Estimated by a model fitted to DFT

With ML-estimated DFT-HSE06, we obtain for Zr on Hf's site next to interstitial Be in monoclinic HfO2 (P21/c) an association energy ((Zr<sub>Hf</sub>–Be<sub>i</sub>)<sup>2-</sup> formed from Zr<sub>Hf</sub><sup>0</sup> + Be<sub>i</sub><sup>2-</sup>, isolated defects minus complex) of 0.28 eV.